Surrogate-model predictions

{"formula": "4H-carborundum", "case": "defect pair of antimony replacing carbon and vanadium replacing silicon", "xc": "ML-HSE06", "binding energy (positive if they attract) (Fermi level at the conduction band's bottom) [eV]": 1.27}
{"formula": "cubic yttrium sesquioxide", "case": "defect pair of phosphorus replacing oxygen and silicon replacing yttrium", "xc": "ML-predicted HSE06", "binding energy (positive if they attract) (P_O(+5) + Si_Y(+1) → P_O–Si_Y(+6)) [eV]": 1.63}